# Output of a DFT surrogate for materials that may not exist

[ML-r2SCAN+rVV10] P2Se7 in P-1, (1-10) surface: ionization potential = 5.80 eV
[ML-r²SCAN] orthorhombic BaSiN2 (010) surface in Cmce: ionization potential = 1.64 eV